Values estimated by a neural network (not simulated directly):

compound  space group  system  theory  remark  ionization energy [eV]
Ba₂MoO₅  C2/m  (201̄)-oriented surface, from the bulk band edges  ML-r2SCAN meta-GGA  -  5.05
La₉Pr₃S₂O₂₄  Pnma  (210)-oriented surface, from the bulk band edges  ML-r2SCAN meta-GGA  4f levels left out  5.33